Surrogate-model predictions

According to ML-predicted HSE06, the Cr_i defect adjacent to an interstitial Mn atom in zinc-blende InP (remark: shallow levels aren't counted) has a +1/0 transition level relative to the CBM (downward) of 0.18 eV. According to ML-estimated HSE06, the Ni_Al-Cl_i pair in wurtzite AlN (remark: shallow levels aren't counted) has a transition level below conduction band (-2/-3) of 0.26 eV. At the ML-HSE06 level, tantalum replacing a zirconium atom beside beryllium in place of one hafnium atom in HfZrO4 (space group Pc) (an ordered alloy) (remark: shallow levels aren't counted) shows a distance of the +1/0 level below the conduction band of 4.47 eV. At the ML-estimated HSE06 level, a nearest-neighbor pair of La at a Si site and Cd substituting for Si in ZrSiO4 (space group I41/amd) (remark: shallow levels aren't counted) shows a +2/+1 level below the conduction band minimum of 6.24 eV. According to ML-HSE06, one C atom in place of a host O atom in the first coordination shell of substitutional As on the O site in alpha-Al2O3 (space group R-3c) (remark: shallow levels aren't counted) has a transition level below conduction band (-2/-3) of 2.53 eV. At the surrogate HSE06 level, a complex of the Hf vacancy and interstitial Ni in monoclinic HfO2 (space group P21/c) (remark: shallow levels aren't counted) shows a distance of the -3/-4 level below the conduction band of 1.06 eV. According to estimated HSE06, the Be_i-Co_i complex in monoclinic ZrO2 (space group P21/c) (remark: shallow levels aren't counted) has a ε(+1/0) measured down from the conduction band edge of 1.03 eV. At the surrogate HSE06 level, Cd on In's site next to Si on In's site in bixbyite In2O3 (remark: shallow levels aren't counted) shows a E_C − ε(+1/0) of 1.86 eV. At the ML-estimated HSE06 level, a single P atom replacing C directly beside H at an interstitial site in diamond (remark: shallow levels aren't counted) shows a CBM-referenced depth of ε(+2/+1) of 4.77 eV. According to ML-estimated HSE06, the 1NN complex of Re at a site normally held by Si with a single Hf atom replacing Si in α-quartz SiO2 (remark: shallow levels aren't counted) has a +1/0 level below the conduction band minimum of 3.57 eV. According to ML-predicted HSE06, P at a C site next to Se in place of one C atom in 4H-SiC (space group P63mc) (remark: shallow levels aren't counted) has a transition level below conduction band (+3/+2) of 1.05 eV. At the ML-estimated HSE06 level, one Ti atom in place of a host Si atom and a single Y atom replacing Si side by side in beta-Si3N4 (space group P63/m) (remark: shallow levels aren't counted) shows a ε(-2/-3) measured down from the conduction band edge of 0.04 eV.